Estimated by a model fitted to DFT

{"formula": "zinc-blende InP", "case": "Hf atom occupying an In site next to a Cu_i interstitial", "xc": "ML-predicted HSE06", "binding energy with the Fermi level at the valence band's top [eV]": -0.25}